Compound	Space group	System	Theory	Remark	Ec − ε(+1/0) [eV]
CaSiO3	C2/c	C on O's site	ML-hybrid DFT (HSE06)	further charges may be stable	3.62
Cu2CdSiSe2S2	C2	substitutional Mg impurity at the Cu site (Mg_Cu)	ML-hybrid DFT (HSE06)	further charges may be stable	0.01
LaNdS4	Pbam	interstitial H	ML-r2SCAN+rVV10 with HSE06 band edges	further charges may be stable; 4f levels left out	0.13
Ba5SrO6	C2/m	substitutional Gd impurity at the Sr site (Gd_Sr)	ML-hybrid DFT (HSE06)	further charges may be stable; 4f levels left out	0.00
magnesium metastannate (MgSnO3)	R3c	substitutional Au impurity at the Mg site (Au_Mg)	ML-r2SCAN with HSE06 band edges	further charges may be stable	1.73
YCuTeS	P21/c	substitutional F impurity at the S site (F_S)	ML-hybrid DFT (HSE06)	further charges may be stable	0.00
HgZn2Se3	Cc	Se on Hg's site	ML-hybrid DFT (HSE06)	further charges may be stable	1.08
Zn2PtO4	P-1	substitutional Cl impurity at the O site (Cl_O)	ML-hybrid DFT (HSE06)	further charges may be stable	0.88
CaMg2MnSe4	I4/mmm	H interstitial defect (H_i)	ML-r2SCAN+rVV10 with HSE06 band edges	further charges may be stable	1.10
MgCr2In2SnSe5	P23	antisite Se on the In sublattice (Se_In)	ML-r2SCAN+rVV10 with HSE06 band edges	further charges may be stable	0.95
FeCrO2(OH)2	R3m	substitutional As impurity at the Cr site (As_Cr)	ML-r2SCAN with HSE06 band edges	further charges may be stable	1.16
Y25GaO39	P-1	Si on Ga's site	ML-r2SCAN with HSE06 band edges	further charges may be stable	0.60